Estimated by a model fitted to DFT

With surrogate r2SCAN+rVV10, we obtain for LiZn(100) [Fd-3m] grown on BiOCl(001) [P4/nmm] (remark: this method failed a lab check: work of separation) a work of separation of 0.51 J/m².
Calculations on Ba2PbO4(001) [I4/mmm] grown on K2PtCl4(001) [P4/mmm] with surrogate r2SCAN+rVV10 yield a work of separation of 0.39 J/m².
Calculations on P63/mmc AuSn(10-10) on P4/mbm V3B2(201) with surrogate r2SCAN+rVV10 yield a work of separation of 2.64 J/m².
With surrogate r2SCAN+rVV10, we obtain for NbGa3(101) [I4/mmm] grown on TiSe2(0001) [P-3m1] a work of separation of 1 J/m².
Calculations on Ti2O(0001) [P-3m1] grown on TaP(101) [I41md] with surrogate r2SCAN+rVV10 yield a work of separation of 4.64 J/m².
With surrogate r2SCAN+rVV10, we obtain for Cr5B3(001) [I4/mcm] grown on MgCu2(100) [Fd-3m] a work of separation of 3.83 J/m².
With surrogate r2SCAN+rVV10, we obtain for HoHg(110) [Pm-3m] grown on BaBiO3(010) [C2/m] (remark: this method failed a lab check: work of separation) a work of separation of 3.83 J/m².
With surrogate r2SCAN+rVV10, we obtain for V(110) [Im-3m] grown on Nb3Au(110) [Pm-3n] a work of separation of 4.63 J/m².
Calculations on Fd-3m YPt2(110) on P63/mmc Ta4AlC3(0001) with surrogate r2SCAN+rVV10 yield a work of separation of 4.18 J/m².
With surrogate r2SCAN+rVV10, we obtain for Ta5Si3(101) [I4/mcm] grown on Pd7Se4(100) [P21212] a work of separation of 4.08 J/m².
Calculations on Rb2SnCl6(111) [Fm-3m] grown on InSe(0001) [R3m] with surrogate r2SCAN+rVV10 yield a work of separation of 0.23 J/m².
With surrogate r2SCAN+rVV10, we obtain for LaS(100) [Fm-3m] grown on SrCuAs(10-10) [P63/mmc] (remark: this method failed a lab check: work of separation) a work of separation of 1.12 J/m².
With surrogate r2SCAN+rVV10, we obtain for Im-3m Fe(110) on P6222 TaGe2(10-11) a work of separation of 3.53 J/m².
With surrogate r2SCAN+rVV10, we obtain for YPO4(100) [I41/amd] grown on MoTe2(0001) [P63/mmc] a work of separation of 0.36 J/m².
With surrogate r2SCAN+rVV10, we obtain for PtSe2(0001) [P-3m1] grown on RbLuO2(10-14) [R-3m] (remark: this method failed a lab check: work of separation) a work of separation of 0.48 J/m².
With surrogate r2SCAN+rVV10, we obtain for Pt3Si(11-1) [C2/m] grown on Ti2N(210) [P42/mnm] a work of separation of 4.48 J/m².
With surrogate r2SCAN+rVV10, we obtain for MgPd(110) [Pm-3m] grown on Hf3AlN(001) [Cmcm] a work of separation of 2.63 J/m².
Calculations on Pnma Pt3Ge2(100) on Pm-3m YAg(100) with surrogate r2SCAN+rVV10 yield a work of separation of 5 J/m².
With surrogate r2SCAN+rVV10, we obtain for ZrSi(010) [Cmcm] grown on V(100) [Im-3m] a work of separation of 3.68 J/m².
Calculations on MnIr(110) [P4/mmm] grown on Na2Te(110) [Fm-3m] with surrogate r2SCAN+rVV10 (remark: this method failed a lab check: work of separation) yield a work of separation of 1.23 J/m².
Calculations on Rh(111) [Fm-3m] grown on TiAl3(101) [I4/mmm] with surrogate r2SCAN+rVV10 yield a work of separation of 4.91 J/m².
With surrogate r2SCAN+rVV10, we obtain for V3S(110) [I-42m] grown on LaMg(110) [Pm-3m] a work of separation of 2.17 J/m².
With surrogate r2SCAN+rVV10, we obtain for I4/mcm TiSb2(101) on P-4m2 HgCdTe2(112) [zincblende (110)] (remark: this method failed a lab check: work of separation) a work of separation of 0.81 J/m².
Calculations on Ru2B3(10-12) [P63/mmc] grown on YbSi2(11-20) [P6/mmm] with surrogate r2SCAN+rVV10 yield a work of separation of 3.03 J/m².